# Properties predicted by machine learning for materials that may not exist

SiSeTe [#65] was studied in ML-r2SCAN+rVV10, where its electron density of states mass equals 0.7 m_e.

Within ML-r2SCAN+rVV10, (SbH4)4HgCl6 [P4/mnc] is found to have an electron density of states mass of 1.1 m_e.

Within ML-r²SCAN, Rb3NaZn2I8 [#164] is found to have an electron density of states mass of 0.4 m_e.

C2H10Cl2O2Pt [#128] was studied in ML-r2SCAN+rVV10, where its electron density of states mass equals 4 m_e.

Within ML-r²SCAN, Sc2Ge2O7 [#189] is found to have an electron density of states mass of 1.4 m_e.

Within ML-r2SCAN+rVV10, C16H18Br2N4 [#2] is found to have an electron density of states mass of 6 m_e.

Ba3Sr3Ca2Te4S4 [#123] was studied in ML-r2SCAN+rVV10, where its electron density of states mass equals 0.7 m_e.

Within ML-r²SCAN, Sr8SnBi3SbP2Se6 [R-3m] is found to have an electron density of states mass of 0.5 m_e.

ZnRh2Br2H2 [#12] was studied in ML-r2SCAN+rVV10, where its electron density of states mass equals 1.5 m_e.

Cs2Ca(TeO3)2 [#166] was studied in ML-r²SCAN, where its electron density of states mass equals 6 m_e.

Ni3Si2O5(OK)4 [#157] was studied in ML-r2SCAN+U+rVV10, where its electron density of states mass equals 11 m_e.

Within ML-r2SCAN+rVV10, Lu2I3Cl3 [#148] is found to have an electron density of states mass of 4 m_e.